Surrogate-model predictions

{"formula": "monoclinic hafnium oxide", "sg": "P2₁/c", "case": "(Te_O–Nᵢ) defect complex", "xc": "ML-estimated HSE06 hybrid DFT", "binding energy (positive if they attract) (Te_O(+3) + N_i(+2) → Te_O–N_i(+5)) [eV]": 0.16}
{"formula": "4H-silicon carbide", "case": "(F_C–O_C) defect complex", "xc": "surrogate HSE06 hybrid DFT", "remark": "shallow levels aren't counted", "transition level above valence band (+1/0) [eV]": 2.64}